Approximate values: calculated results with some random noise added.

In the approximate HSE06 description of a missing Zn atom complexed with a Li dopant on a Zn site in zinc oxide ZnO (remark: a level of Li_Zn(0) may be missing; Li_Zn probably holds its hole too weakly here), the binding energy for neutral defects (energy released on pairing) is about 1.1 eV.
Method: approximate r2SCAN+rVV10 with HSE06 band edges; property: electron barrier height; structure: a CuS2(100) (Pa-3)/Ba2ZnO3(001) (C2/c) stack (remark: this method failed a lab check: a barrier's change between two metals on one substrate); value: about 1.78 eV.
Approximate r2SCAN (VASP, relaxed) segregation energy E_seg from the bulk for sulfur incorporated in the film on the silicon site surrounded by 4 titanium and 1 silicon atoms (site 1) in sample 1 of silicon contacted with amorphous Ti0.50Si0.50: -2.79 eV.
In this work, the binding energy for (C_O–Ti_Al)[1+] from C_O[0] + Ti_Al[1+] (energy released on pairing) for C on O's site next to Ti on Al's site in α-Al2O3 (R-3c) at the approximate PBE0 level is about 0.4 eV.
The approximate r2SCAN (Ansatz, unrelaxed, k points: 4) segregation energy E_seg from the bulk for the boron interstitial at site 2, 1-fold coordinated by titanium, in an amorphous Ti0.33(Si,Ge)0.67 contact layer on Si0.5Ge0.5 (sample 4) is -0.39 eV.
Next is a H interstitial complexed with a P dopant on a Ge site in zincblende Si0.5Ge0.5 (atomically ordered alloy), where approximate r2SCAN puts the binding energy for (P_Ge–H_i)[0] from P_Ge[1+] + H_i[1-] (energy released on pairing) at about 0.75 eV.
The approximate HSE06 binding energy for neutral defects (energy released on pairing) for Mg on In's site next to a vacancy of O in bixbyite In2O3 (Ia-3) is about 2.53 eV.
